Surrogate-model predictions

Task: estimate the ML-estimated r2SCAN+rVV10 result for Ac2O3(0001) covered by Ti3AlC(100) (remark: this method failed a lab check: work of separation).
Answer: ideal work of separation (W_sep) 1.48 J m-2

Task: estimate the ML-estimated r2SCAN+rVV10 result for HfW2(100) covered by Fe4N(100).
Answer: ideal work of separation (W_sep) 5.28 J m-2

Task: estimate the ML-estimated r2SCAN+rVV10 result for monoclinic Ga2O3(100) covered by YPd3(110) (remark: this method failed a lab check: work of separation).
Answer: ideal work of separation (W_sep) 1.46 J m-2

Task: estimate the ML-estimated r2SCAN+rVV10 result for Cu(111) on Al-terminated V2AlC(0001) (remark: this method has passed no lab check, and failed one on pairs that react).
Answer: separation work 3.46 J m-2

Task: estimate the ML-estimated r2SCAN+rVV10 result for MgTe2O5(110) covered by RuO2(100) (remark: this method failed a lab check: work of separation).
Answer: ideal work of separation (W_sep) 0.66 J m-2

Q: What does ML-estimated r2SCAN+rVV10 give for Fm-3m NaCl(100) on Cmc21 BaMgF4(010)?
A: The ideal work of separation (W_sep) is 0.56 J m-2.

Task: estimate the ML-estimated r2SCAN+rVV10 result for Im-3m Na(110) on R-3m SrSn2As2(0001).
Answer: ideal work of separation (W_sep) 0.59 J m-2

Task: estimate the ML-estimated r2SCAN+rVV10 result for NiO(100) covered by monoclinic Ga2O3(100).
Answer: ideal work of separation (W_sep) 2.24 J m-2